Task: estimate the ML-r²SCAN result for an In₃Ti gate electrode on a-Al₂O₃, interfacial oxygen 2 nm⁻² (remark: a learned potential made the glass; this method failed a lab check).
Answer: metal gate effective work function 4.22 eV

Task: estimate the ML-r²SCAN result for a SbTa gate electrode on a-SiO₂ (remark: a learned potential made the glass; this method failed a lab check).
Answer: metal gate effective work function 4.55 eV

Task: estimate the ML-r²SCAN result for a crystalline Hf₃Nb gate electrode on a-Al₂O₃ (remark: a learned potential made the glass; this method failed a lab check).
Answer: metal gate effective work function 3.65 eV

Task: estimate the ML-r²SCAN result for a TaTi gate electrode on a-Al₂O₃ (remark: a learned potential made the glass; this method failed a lab check).
Answer: metal gate effective work function 3.76 eV

Task: estimate the ML-r²SCAN result for a Co₃Mo gate electrode on a-HfO₂ (remark: a learned potential made the glass; this method failed a lab check).
Answer: metal gate effective work function 4.20 eV

Q: What does ML-r²SCAN give for a largely disordered Ir₃Os gate electrode on a-Al₂O₃ (remark: a learned potential made the glass; this method failed a lab check)?
A: The metal gate effective work function is 5.18 eV.

Task: estimate the ML-r²SCAN result for a largely disordered Zr₃Os gate electrode on a-Al₂O₃ (remark: a learned potential made the glass; this method failed a lab check).
Answer: metal gate effective work function 3.62 eV

Q: What does ML-r²SCAN give for crystalline HfW on amorphous HfSiO4 with 7 O/nm² between them (remark: a learned potential made the glass; this method failed a lab check)?
A: The metal gate effective work function is 4.11 eV.

Q: What does ML-r²SCAN give for a RhPt gate electrode on a-SiO₂ (remark: a learned potential made the glass; this method failed a lab check)?
A: The metal gate effective work function is 4.92 eV.

Q: What does ML-r²SCAN give for BaTl on amorphous HfSiO4 (remark: a learned potential made the glass; this method failed a lab check)?
A: The metal gate effective work function is 3.64 eV.

Task: estimate the ML-r²SCAN result for crystalline ZrAlN2 on amorphous ZrO2 (remark: a learned potential made the glass; this method failed a lab check).
Answer: metal gate effective work function 3.52 eV

Task: estimate the ML-r²SCAN result for a PdNi gate electrode on a-Al₂O₃ (remark: a learned potential made the glass; this method failed a lab check).
Answer: metal gate effective work function 4.78 eV

Task: estimate the ML-r²SCAN result for Zr3Nb on amorphous Al2O3 (remark: a learned potential made the glass; this method failed a lab check).
Answer: metal gate effective work function 3.70 eV

Task: estimate the ML-r²SCAN result for Mg3Zr on amorphous HfO2 (remark: a learned potential made the glass; this method failed a lab check).
Answer: metal gate effective work function 3.28 eV

Task: estimate the ML-r²SCAN result for a Ba₃Mo gate electrode on a-HfSiO₄, interfacial oxygen 7 nm⁻² (remark: a learned potential made the glass; this method failed a lab check).
Answer: metal gate effective work function 3.56 eV

Task: estimate the ML-r²SCAN result for a Sb₃Sc gate electrode on a-Al₂O₃ (remark: a learned potential made the glass; this method failed a lab check).
Answer: metal gate effective work function 3.98 eV

Task: estimate the ML-r²SCAN result for a MnMg gate electrode on a-ZrO₂ (remark: a learned potential made the glass; this method failed a lab check).
Answer: metal gate effective work function 3.51 eV

Q: What does ML-r²SCAN give for a crystalline Ta₃YN₄ gate electrode on a-HfO₂ (remark: a learned potential made the glass; this method failed a lab check)?
A: The metal gate effective work function is 3.72 eV.

Q: What does ML-r²SCAN give for a largely disordered Tl₃Mo gate electrode on a-ZrO₂ (remark: a learned potential made the glass; this method failed a lab check)?
A: The metal gate effective work function is 3.91 eV.

Q: What does ML-r²SCAN give for a largely disordered Sc₃V gate electrode on a-HfO₂, interfacial oxygen 7 nm⁻² (remark: a learned potential made the glass; this method failed a lab check)?
A: The metal gate effective work function is 3.38 eV.

Q: What does ML-r²SCAN give for PtW on amorphous HfO2 (remark: a learned potential made the glass; this method failed a lab check)?
A: The metal gate effective work function is 4.39 eV.

Task: estimate the ML-r²SCAN result for crystalline CrMo on amorphous ZrO2 (remark: a learned potential made the glass; this method failed a lab check).
Answer: metal gate effective work function 3.89 eV

Q: What does ML-r²SCAN give for an Ag₃Hf gate electrode on a-HfO₂ (remark: a learned potential made the glass; this method failed a lab check)?
A: The metal gate effective work function is 3.71 eV.

Q: What does ML-r²SCAN give for a Tl₃Cr gate electrode on a-SiO₂ (remark: a learned potential made the glass; this method failed a lab check)?
A: The metal gate effective work function is 3.75 eV.